{"formula": "FeCoAl", "sg": "P4mm", "case": "neutral cobalt vacancy, in the cobalt-rich limit", "xc": "ML-r2SCAN", "formation energy E_f [eV]": 1.33}
{"formula": "β-Al1.25In0.5Ga0.25O3/β-In0.25Ga1.75O3 heterojunction, pseudomorphic on β-Al2O3(−201)", "xc": "an ML model of a dielectric-dependent hybrid with spin–orbit coupling", "remark": "this method failed a lab check", "electron barrier from β-Al1.25In0.5Ga0.25O3 into β-In0.25Ga1.75O3 [eV]": -0.63}
{"formula": "Ni2MoIn", "sg": "Fm-3m", "xc": "ML-PBEsol", "electron-phonon resistivity at 300 K [μΩ·cm]": 52}
{"formula": "ScB3S6", "sg": "P-6c2", "xc": "ML-r2SCAN", "static dielectric constant κ": 7.2}
{"formula": "YZn contact to Ge (100)", "xc": "ML-r²SCAN with HSE06 band edges", "remark": "this method failed a lab check", "Schottky barrier Φ_n [eV]": 0.27}
{"formula": "MoC (10-11) on a Cu2CdSnTe4 (101) substrate", "xc": "ML-r²SCAN+rVV10 with HSE06 band edges", "remark": "this method failed a lab check", "Schottky barrier Φ_n [eV]": 0.20}
{"formula": "LiGaSn2N4", "sg": "I-42m", "xc": "ML-DD-r²SCANH with spin-orbit coupling", "predicted VBM–CBM gap [eV]": 2.12}
{"formula": "Al2O3 covered by largely disordered Zr3Ni", "xc": "ML-r2SCAN", "remark": "a learned potential made the glass; this method failed a lab check", "effective work function [eV]": 3.60}
{"formula": "Zn7GeN6", "sg": "C222", "xc": "ML-DD-RSH-CAM with spin-orbit coupling", "predicted VBM–CBM gap [eV]": 1.49}
{"formula": "Pt(001) on CaTiO3(001) (orthorhombic perovskite structure)", "xc": "ML-r²SCAN+rVV10", "remark": "this method failed a lab check", "interfacial cleavage energy [J/m^2]": 1.26}
{"formula": "Cu2GeSiS4", "sg": "P3_121", "xc": "ML-r²SCANh", "predicted VBM–CBM gap [eV]": 2.29}
{"formula": "amorphous silicon-carbon (34 at.% Si and 66 at.% C, ρ = 2.342 g/cm³)", "xc": "ML-r²SCAN+rVV10", "remark": "a learned potential made the glass", "elastic modulus [GPa]": 191}
{"formula": "amorphous Ta0.52Al0.3Hf0.18O2.11", "xc": "ML-r²SCAN with HSE06's shift", "remark": "a learned potential made the glass; this method failed a lab check", "predicted Tauc gap [eV]": 4.86}
{"formula": "ScY2Zn3", "sg": "P-3m1", "xc": "ML-r2SCAN", "bulk modulus B [GPa]": 70}
{"formula": "amorphous W62Zn31Si7 oxide", "xc": "ML-r²SCAN+rVV10", "remark": "a learned potential made the glass", "elastic modulus [GPa]": 43.2}
{"formula": "ZrO2 covered by Ag3Tc", "xc": "ML-r2SCAN", "remark": "a learned potential made the glass; this method failed a lab check", "effective work function [eV]": 4.07}